Machine-learning estimates, not calculations

PtCoO2 (0001) (R-3m)/SrSn (010) (Cmcm) interface by surrogate r2SCAN+rVV10 -> work of separation (WoS) 3.14 J/m²
CoPt (001) (P4/mmm)/Sc2O3 (100) (Ia-3) interface by surrogate r2SCAN+rVV10 (remark: this method failed a lab check: work of separation) -> work of separation (WoS) 1.4 J/m²